Machine-learning estimates, not calculations

[estimated r2SCAN+rVV10] rhombohedral Sb2TeSe2(0001) covered by tetragonal La2O2Te(101): work of separation = 0.4 J/m²
[estimated r2SCAN+rVV10] R-3m B13C2(01-12) on Pnnm CuSe2(010): work of separation = 2.3 J/m²
[estimated r2SCAN+rVV10] monoclinic MgWO4(010) covered by bcc Na(110) (remark: this method failed a lab check: work of separation): work of separation = 0.5 J/m²
[estimated r2SCAN+rVV10] fcc Pb(111) covered by rutile RuO2(101): work of separation = 1.1 J/m²